Machine-learning estimates, not calculations

HfO2 (space group Pca21), Al_Hf-Lu_Hf pair by ML-HSE06 → binding energy (positive if they attract) (Al_Hf(0) + Lu_Hf(0) → Al_Hf–Lu_Hf(0)) 1.26 eV
zinc-blende GaAs, Ga replacing an As atom next to Y at a Ga site by estimated HSE06 → binding energy of the +1 complex 0.35 eV
wurtzite GaN, Zn on Ga's site next to interstitial O by ML-predicted HSE06 → binding energy when E_F lies at the valence band's top 0.96 eV
zinc-blende SiGe (space group F-43m), O at an interstitial site in the first coordination shell of the Se_Si substitutional defect, an ordered alloy by ML-HSE06 → E_B (neutral) 0.3 eV
monoclinic ZrO2, substitutional W on the Zr site paired with an extra H atom between lattice sites at nearest-neighbour distance by ML-estimated HSE06 → binding energy (positive if they attract) (W_Zr(-1) + H_i(-1) + e⁻ → W_Zr–H_i(-3)) 0.11 eV
4H-SiC, Cd_Si-Ti_Si pair by ML-HSE06 → binding energy (positive if they attract) (Fermi level at mid-gap) 0.2 eV
alpha-Al2O3 (space group R-3c), As at a site normally held by O and the Al monovacancy side by side by ML-HSE06 → binding energy for E_F pinned at the conduction band's bottom -0.34 eV
c-BN, substitutional Sb on the B site and one N atom in an interstitial position side by side by surrogate HSE06 → binding energy (Fermi level at the conduction band's bottom) 1.45 eV